# Values estimated by a neural network for known or invented materials

Task: estimate the ML-HSE06 result for K2ScGaBr6 [R3].
Answer: predicted band gap 3.36 eV